Machine-learning estimates, not calculations

Si2N2O (Cmc21), Cl(N)–Cd(Si)
functional: ML-HSE06
remark: shallow levels aren't counted
ε(+/0) − Ev: 1.48 eV

periclase (MgO), P(O)–Ga(Mg)
functional: ML-predicted HSE06
remark: shallow levels aren't counted
ε(+/0) − Ev: 2.13 eV

diamond cubic Si, In(Si)–Cl(Si)
functional: ML-predicted HSE06
remark: shallow levels aren't counted
ε(2+/+) − Ev: 0.59 eV

ZnTe (F-43m), Ga migration by the interstitial mechanism, zinc-blende, charge -1
functional: surrogate r2SCAN
migration barrier: 0.93 eV

α-Al2O3 (R-3c), interstitial Cl next to interstitial O
functional: estimated HSE06
binding energy ((Cl(i)–O(i))^3+ formed from Cl(i)^2+ + O(i)^+, isolated defects minus complex): 0.04 eV

beta-Ga2O3 (C2/m), N on O's site next to interstitial Be
functional: ML-HSE06
binding energy ((N(O)–Be(i))^+ formed from N(O)^- + Be(i)^2+, isolated defects minus complex): 1.63 eV

zinc-blende GaAs (F-43m), Ba on Ga's site next to interstitial Cu
functional: ML-estimated HSE06
remark: shallow levels aren't counted
ε(+/0) − Ev: 0.14 eV

ZnS (F-43m), Ga migration by the interstitial mechanism, zinc-blende, charge +1
functional: ML-r2SCAN
migration barrier: 0.98 eV

fluorite-type CaF2 (Fm-3m), hafnium–vacancy pair moving on the calcium sublattice, charge state 0
functional: estimated r2SCAN
migration barrier: 2.56 eV

4H-SiC (P63mc), Pt(Si)–Nb(C)
functional: ML-predicted HSE06
binding energy (neutral pair from neutral constituents, isolated defects minus complex): 2.84 eV

BN (P63/mmc), Co migration by the interstitial mechanism, hexagonal, charge +3
functional: estimated HSE06
migration barrier: 0.67 eV

wurtzite GaN, N(i)–F(N)
functional: ML-predicted HSE06
binding energy ((F(N)–N(i))^- formed from F(N)^0 + N(i)^-, isolated defects minus complex): 2.24 eV

diamond-cubic Ge (Fd-3m), interstitial manganese diffusion, charge state +2
functional: surrogate r2SCAN
migration barrier: 0.48 eV

wurtzite BeO (P63mc), copper–vacancy pair moving on the beryllium sublattice, charge state -2
functional: ML-r2SCAN
migration barrier: 1.92 eV

cubic Sc2O3 (Ia-3), interstitial F next to interstitial Mn
functional: ML-estimated HSE06
remark: shallow levels aren't counted
Ec − ε(0/-): 1.5 eV

TaN (P-6m2), Y migration by the vacancy mechanism, WC-type, on N's site, paired with a vacancy of N
functional: ML-predicted r2SCAN
migration barrier: 4.69 eV

A-La2O3, C(O)–C(La)
functional: ML-estimated HSE06
binding energy (neutral pair from neutral constituents, isolated defects minus complex): 4.37 eV

Cu2O (Pn-3m), Si on Cu's site next to interstitial H
functional: ML-HSE06
binding energy ((Si(Cu)–H(i))^0 formed from Si(Cu)^0 + H(i)^0, isolated defects minus complex): 1.25 eV

C (Fd-3m), Cl on C's site next to S on C's site
functional: ML-estimated HSE06
remark: shallow levels aren't counted
Ec − ε(3+/2+): 4.36 eV

tungstenite (WS2) (P63/mmc), La(W)–Al(W)
functional: estimated HSE06
binding energy (neutral pair from neutral constituents, isolated defects minus complex): 1.49 eV

monoclinic ZrO2, Si(O)–Ga(Zr)
functional: ML-HSE06
remark: shallow levels aren't counted
ε(5+/3+) − Ev: 2.21 eV

zinc-blende InP (F-43m), F on P's site next to S on P's site
functional: ML-predicted HSE06
remark: shallow levels aren't counted
ε(3+/+) − Ev: 0.53 eV

polar orthorhombic HfO2 (Pca21), Li(i)–Re(Hf)
functional: surrogate HSE06
remark: shallow levels aren't counted
ε(4+/3+) − Ev: 2.16 eV

zinc-blende GaP (F-43m), Sc on Ga's site next to Sn on Ga's site
functional: ML-predicted HSE06
binding energy ((Sc(Ga)–Sn(Ga))^+ formed from Sc(Ga)^0 + Sn(Ga)^+, isolated defects minus complex): 0.01 eV

2H-WSe2, Li(W)–Ge(W)
functional: surrogate HSE06
remark: shallow levels aren't counted
acceptor ionization energy (0/-): 0.35 eV

2H-AlN, Na(Al)–Mo(Al)
functional: surrogate HSE06
remark: shallow levels aren't counted
ε(+/0) − Ev: 1.82 eV

HfZrO4 (Pc), Zn(Zr)–Sr(Hf), ordered alloy phase
functional: surrogate HSE06
remark: shallow levels aren't counted
ε(+/0) − Ev: 0.62 eV

tetragonal SrTiO3 (I4/mcm), tellurium–vacancy pair moving on the oxygen sublattice, charge state +2
functional: ML-estimated r2SCAN
migration barrier: 1.53 eV

TiO2 (P42/mnm), Mo migration by the interstitial mechanism, rutile, charge +4
functional: ML-estimated r2SCAN
migration barrier: 1.53 eV

fluorite-type NiSi2 (Fm-3m), palladium–vacancy pair moving on the silicon sublattice
functional: surrogate r2SCAN
migration barrier: 1.87 eV

alpha-quartz SiO2 (P3221), interstitial C next to interstitial F
functional: estimated HSE06
binding energy (EF at the VBM, isolated defects minus complex): 1.01 eV

cubic CeO2, N(i)–Mo(Ce)
functional: ML-estimated HSE06
remark: shallow levels aren't counted
ε(3+/+) − Ev: 1.78 eV